ML-r2SCAN+U gives CuNb3O8 (P21/m) an effective mass of holes of 7.1 m0.
ML-r2SCAN+U predicts that NiMoO₃ (P1̄) has an effective mass of holes of 4.5 m0.
ML-r2SCAN+rVV10 gives CsCdAuSe2 (Cmme) an effective mass of holes of 0.76 m0.
ML-DFT-r2SCAN predicts that LaYAg₂GeTeO₅ (I4mm) has an effective mass of holes of 0.76 m0.
ML-DFT-r2SCAN predicts that AgCd₃F₈ (Cm) has an effective mass of holes of 5.4 m0.
ML-DFT-r2SCAN gives Sr₂(OH)₂ICl (P3m1) an effective mass of holes of 1.60 m0.
ML-DFT-r2SCAN predicts that Ga2Ge2SeS (P3m1) has an effective mass of holes of 0.33 m0.
ML-r2SCAN+rVV10 gives Rb2NaPaSe4 (P2/m) an effective mass of holes of 1.54 m0.
ML-DFT-r2SCAN predicts that Y₄Sc₂O₉ (P1) has an effective mass of holes of 6.8 m0.
ML-DFT-r2SCAN predicts that Ba₄Sc₆O₁₂S (I4̄3m) has an effective mass of holes of 7.2 m0.
ML-r2SCAN+rVV10 predicts that B₁₈H₁₆Te₂ (P2₁/c) has an effective mass of holes of 5.4 m0.
ML-DFT-r2SCAN predicts that ZnCu₂Sn₃F₁₈ (Cc) has an effective mass of holes of 27.2 m0.
ML-DFT-r2SCAN gives CdHfN₂ (P3m1) an effective mass of holes of 0.70 m0.
ML-DFT-r2SCAN gives CsF₅ (C2/c) an effective mass of holes of 8.8 m0.
ML-r2SCAN+U gives ordered Hf₀.₅Ti₀.₅P₂O₇ (C2) an effective mass of holes of 7.1 m0.
ML-DFT-r2SCAN gives TaAg₇B₆S₁₅ (I4̄) an effective mass of holes of 1.83 m0.